Estimated by a model fitted to DFT

{"formula": "P-3m1 Ag2F(01-11) on Fm-3m K2S(110)", "xc": "surrogate r2SCAN+rVV10", "remark": "this method failed a lab check: work of separation", "ideal work of separation [J/m²]": 0.9}
{"formula": "Pm-3m Ni3Si(111) on P42/mnm MoO2(100)", "xc": "surrogate r2SCAN+rVV10", "ideal work of separation [J/m²]": 1.3}
{"formula": "Zr5Al3C(10-11)/AlInAs2(112) [zincblende (110)] interface", "xc": "surrogate r2SCAN+rVV10", "remark": "this method failed a lab check: work of separation", "ideal work of separation [J/m²]": 2.1}
{"formula": "P-3m1 Ag2BaS2(0001) on P63mc ZnS(10-10)", "xc": "surrogate r2SCAN+rVV10", "ideal work of separation [J/m²]": 0.6}
{"formula": "Ir2P(110)/ScAuSn(110) interface", "xc": "surrogate r2SCAN+rVV10", "remark": "this method failed a lab check: work of separation", "ideal work of separation [J/m²]": 3.2}
{"formula": "BaBiO3(10-1)/TiPtSn(110) interface", "xc": "surrogate r2SCAN+rVV10", "ideal work of separation [J/m²]": 3.1}
{"formula": "Fd-3m HfMo2(110) on P63/mmc Cr2AlC(0001)", "xc": "surrogate r2SCAN+rVV10", "ideal work of separation [J/m²]": 5}
{"formula": "Hf2Ge(101)/K(100) interface", "xc": "surrogate r2SCAN+rVV10", "ideal work of separation [J/m²]": 0.7}
{"formula": "SrTl(111)/Na(100) interface", "xc": "surrogate r2SCAN+rVV10", "ideal work of separation [J/m²]": 0.9}
{"formula": "Fm-3m TiC(100) on F-43m HfPdSn(100)", "xc": "surrogate r2SCAN+rVV10", "remark": "this method failed a lab check: work of separation", "ideal work of separation [J/m²]": 2.4}
{"formula": "Al5C3N(0001)/LuPO4(110) interface", "xc": "surrogate r2SCAN+rVV10", "ideal work of separation [J/m²]": 1}
{"formula": "Al(111)/ZrSe3(001) interface", "xc": "surrogate r2SCAN+rVV10", "remark": "this method failed a lab check: work of separation", "ideal work of separation [J/m²]": 0.7}